These calculated values have been blurred a little, so none is exact

Within approximate DFT-HSE06, the tantalum-yttrium pair (Ta(Hf)–Y(Hf)) in monoclinic hafnium(IV) oxide is found to have a pair binding energy for neutral pair from neutral constituents (positive means attraction) of 4.17 eV.